Predictions of a model fitted to DFT

formula & theory & remark & modulus of elasticity [GPa] \\
\hline
amorphous Si53Ba26P15Ge6 oxide & ML-r²SCAN+rVV10 & a learned potential made the glass & 49.7 \\
amorphous Te85Si15 oxide & ML-r²SCAN+rVV10 & a learned potential made the glass & 47.3 \\
35.1Al$_{2}$O$_{3}$-50.7SiO$_{2}$-14.2Ta$_{2}$O$_{5}$ glass (mol%) & ML-r²SCAN+rVV10 & a learned potential made the glass & 93 \\
glassy Fe$_{36}$Co$_{32}$B$_{12}$Si$_{20}$ & ML-r2SCAN & a learned potential made the glass; the modulus is about 15% above a fully relaxed glass's & 177 \\
amorphous La69Ti19Hf6Al6 oxide & ML-r²SCAN+rVV10 & a learned potential made the glass & 89 \\
61.1SiO$_{2}$-35.2TiO$_{2}$-3.6B$_{2}$O$_{3}$ glass (mol%) & ML-r²SCAN+rVV10 & a learned potential made the glass & 62 \\
amorphous Fe81P9B10 & ML-r2SCAN & a learned potential made the glass; the modulus is about 15% above a fully relaxed glass's & 154 \\
amorphous W42B23Ta19Si16 & ML-r2SCAN & a learned potential made the glass; the modulus is about 15% above a fully relaxed glass's & 255 \\
71.4HfO$_{2}$-9.9Bi$_{2}$O$_{3}$-18.7ZrO$_{2}$ glass (mol%) & ML-r²SCAN+rVV10 & a learned potential made the glass & 122 \\
62.1SiO$_{2}$-20B$_{2}$O$_{3}$-17.9Al$_{2}$O$_{3}$ glass (mol%) & ML-r²SCAN+rVV10 & a learned potential made the glass & 60 \\
amorphous Hf44Y33Al23 oxide & ML-r²SCAN+rVV10 & a learned potential made the glass & 136 \\
Ge$_{45}$Zn$_{24}$Se$_{31}$ glass & ML-r²SCAN+rVV10 & a learned potential made the glass & 58 \\
67.9HfO$_{2}$-20.1Nb$_{2}$O$_{5}$-5.7Sc$_{2}$O$_{3}$-6.3ZrO$_{2}$ glass (mol%) & ML-r²SCAN+rVV10 & a learned potential made the glass & 122 \\
amorphous Ni59Al26P15 & ML-r2SCAN & a learned potential made the glass; the modulus is about 15% above a fully relaxed glass's & 133 \\
59.8Nb$_{2}$O$_{5}$-17.8La$_{2}$O$_{3}$-9.3Bi$_{2}$O$_{3}$-13.1SiO$_{2}$ glass (mol%) & ML-r²SCAN+rVV10 & a learned potential made the glass & 69 \\
68.2SiO$_{2}$-8.8Al$_{2}$O$_{3}$-8.8P$_{2}$O$_{5}$-14.1ZrO$_{2}$ glass (mol%) & ML-r²SCAN+rVV10 & a learned potential made the glass & 68 \\